TiCu/AlGaN2(0001) was studied in ML-r2SCAN with HSE06 band edges (remark: this method failed a lab check), where its n-type Schottky barrier height equals 1.2 eV.

Within ML-r2SCAN with HSE06 band edges, Au3Cu/diamond(001) (remark: this method failed a lab check) is found to have an n-type Schottky barrier height of 4.4 eV.